Surrogate-model predictions

compound & method & remark & ideal work of separation [J/m²] \\
\hline
NdPt2(100) grown on Au(111) & ML-estimated r2SCAN+rVV10 & - & 2.62 \\
Ir(111) grown on VTc(111) & ML-estimated r2SCAN+rVV10 & - & 5.63 \\
cubic La(100) grown on tetragonal HfO2(101) & ML-estimated r2SCAN+rVV10 & this method failed a lab check: work of separation & 1.62 \\
WTe2(001) grown on NaO(0001) & ML-estimated r2SCAN+rVV10 & this method failed a lab check: work of separation & 0.38 \\
PmPo(100) grown on Al(111) & ML-estimated r2SCAN+rVV10 & - & 1.16 \\
Dy(0001) grown on Cr5B3(101) & ML-estimated r2SCAN+rVV10 & - & 4.33 \\
Pm-3m ScAl3(111) on R-3m PtTe(0001) & ML-estimated r2SCAN+rVV10 & - & 1.21 \\
BeO2H2(011) grown on RbNdSe2(10-11) & ML-estimated r2SCAN+rVV10 & - & 0.44 \\
P4/mmm SrNb4O6(001) on P63/mmc Re(0001) & ML-estimated r2SCAN+rVV10 & - & 1.74 \\
TaNi2(110) grown on Sm(0001) & ML-estimated r2SCAN+rVV10 & - & 3.3 \\
Fm-3m ScSb(100) on C2/m CuAl(11-2) & ML-estimated r2SCAN+rVV10 & - & 1.45 \\
LaPd3(111) grown on AuSn4(001) & ML-estimated r2SCAN+rVV10 & - & 2.19 \\
Cs(110) grown on ZnTe(100) & ML-estimated r2SCAN+rVV10 & this method failed a lab check: work of separation & 0.73 \\
P21/m HfSe3(101) on Cmce BaSiN2(010) & ML-estimated r2SCAN+rVV10 & - & 0.48 \\
hexagonal C(0001) grown on SrCaSn(001) & ML-estimated r2SCAN+rVV10 & this method failed a lab check: work of separation & 0.57 \\
Pt(111)/Sc-terminated ScB2(11−21) (aluminium diboride type) & ML-estimated r2SCAN+rVV10 & this method has passed no lab check, and failed one on pairs that react & 4.11 \\
ZrTe(10-10) grown on Sn(101) & ML-estimated r2SCAN+rVV10 & - & 0.53 \\
RuSi(100) grown on SiC2N4(100) & ML-estimated r2SCAN+rVV10 & - & 1.76 \\
Fm-3m HfN(100) on Fm-3m Au(110) & ML-estimated r2SCAN+rVV10 & - & 2.49 \\
Ti2AlC(0001) grown on CoB(110) & ML-estimated r2SCAN+rVV10 & - & 5.36 \\
ZrPtGe(001) grown on BaHI(001) & ML-estimated r2SCAN+rVV10 & this method failed a lab check: work of separation & 0.51 \\
YSb(100) grown on BaS(100) & ML-estimated r2SCAN+rVV10 & this method failed a lab check: work of separation & 1.04 \\
Ir(111) grown on Al5C3N(0001) & ML-estimated r2SCAN+rVV10 & this method failed a lab check: work of separation & 2.37 \\
MnAl(001) grown on MgCu2(110) & ML-estimated r2SCAN+rVV10 & - & 3.05 \\